Surrogate-model predictions

surrogate r2SCAN+rVV10 gives hexagonal LaCu2(10-11) with a monoclinic Nb2Se(001) overlayer an interfacial work of separation of 1.57 J/m2. surrogate r2SCAN+rVV10 predicts that tetragonal chromium dioxide (100) with a cubic YMg(110) overlayer has an interfacial work of separation of 4.13 J/m2. surrogate r2SCAN+rVV10 predicts that I41/amd YSi2(001) on P-3m1 AgScSe2(0001) (remark: this method failed a lab check: work of separation) has an interfacial work of separation of 1.29 J/m2. surrogate r2SCAN+rVV10 predicts that orthorhombic vanadium monoboride (010) with a tetragonal tungsten disilicide (110) overlayer has an interfacial work of separation of 4.71 J/m2. surrogate r2SCAN+rVV10 predicts that Pm-3m SrTl(110) on Ia-3 La2O3(110) (remark: this method failed a lab check: work of separation) has an interfacial work of separation of 1.18 J/m2. surrogate r2SCAN+rVV10 predicts that cubic CsHgF3(100) with a hexagonal gallium nitride (10-10) overlayer has an interfacial work of separation of 2.03 J/m2. surrogate r2SCAN+rVV10 predicts that face-centered cubic platinum(110) with a cubic scandium trialuminide (110) overlayer has an interfacial work of separation of 6.46 J/m2. surrogate r2SCAN+rVV10 gives hexagonal magnesium(10-11) with a hexagonal niobium nitride (10-11) overlayer an interfacial work of separation of 2.22 J/m2.